Predictions of a model fitted to DFT (not first-principles results)

Q: What does ML-r²SCAN+D3 give for amorphous germanium-antimony-selenium-sulfur (25 at.% Ge, 10 at.% Sb, 45 at.% Se and 20 at.% S) (remark: a learned potential made the glass)?
A: The energy of formation per atom is -0.2 eV/atom.

Task: estimate the ML model of a dielectric-dependent hybrid + spin-orbit coupling result for the AgNbO₃/LaScO₃ heterojunction, coherently strained to (001)-oriented BaTiO₃ (remark: this method failed a lab check).
Answer: conduction band offset E_c(LaScO₃) − E_c(AgNbO₃) 3.1 eV

Q: What does ML-r2SCAN give for germanium in tungsten at 500 K?
A: The ΔG_seg (bulk → GB) is -1.5 eV.

Q: What does ML-HSE06 + spin-orbit coupling give for the AlGaN (62.5% Al)/InAlAs (12.5% In) heterojunction, coherently strained to (0001)-oriented GaN (remark: this method failed a lab check)?
A: The valence band offset E_v(Al₀.₆₂₅Ga₀.₃₇₅N) − E_v(In₀.₁₂₅Al₀.₈₇₅As) is -1.0 eV.